Estimated by a model fitted to DFT

We ran ML-estimated r²SCAN+rVV10 on monoclinic Co2Al9(001) on a tetragonal Sr3Ti2O7(001) substrate (remark: this method failed a lab check: work of separation) and found that its work of separation is 1.71 J m-2.
When hexagonal Tm(10-10) on a tetragonal CuBSe2(101) substrate is calculated with ML-estimated r²SCAN+rVV10 (remark: this method failed a lab check: work of separation), the work of separation is 2.78 J m-2.